Au₃AsO₆ [Pnma, No. 62] by ML-r2SCAN+U+rVV10 => G 17 GPa
Cs₃Bi [Fm-3m, No. 225] by ML-r2SCAN+rVV10 => G 5 GPa
YHfTaNbC4 [R3m] by ML-r2SCAN => G 187 GPa
NaBaUN3 [C2/c] by ML-r2SCAN => G 38 GPa
TmBiPo₃ [R3m, No. 160] by ML-r2SCAN+rVV10 => G 18 GPa
YZr2As3 [I4/mmm] by ML-PBEsol => G 65 GPa
Tb2PdAg [Fm-3m] by ML-r2SCAN => G 27 GPa
Cr₃Se₃S [Cm, No. 8] by ML-r2SCAN => G 41 GPa